formula & symmetry & method & ω$_{p}$,max [eV] \\
\hline
tetragonal Ni-Ta compound NiTa$_{3}$ & I4/mmm & ML-r2SCAN & 4.85 \\